Estimated by a model fitted to DFT

| Formula | Functional | Remark | W_sep [J m-2] |
|---|---|---|---|
| orthorhombic OsP₂(101) covered by cubic ScS(100) | surrogate r2SCAN+rVV10 | this method failed a lab check: work of separation | 2.16 |
| Fd-3m YRh2(110) on R-3c LaAlO3(11-20) | surrogate r2SCAN+rVV10 | this method failed a lab check: work of separation | 1.88 |
| cubic CuI(110) covered by hexagonal Ni₃N(101̄1) | surrogate r2SCAN+rVV10 | this method failed a lab check: work of separation | 1.8 |
| tetragonal Si₃Ge(112) [diamond structure (110)] covered by rhombohedral NaInS₂(101̄4) | surrogate r2SCAN+rVV10 | - | 0.75 |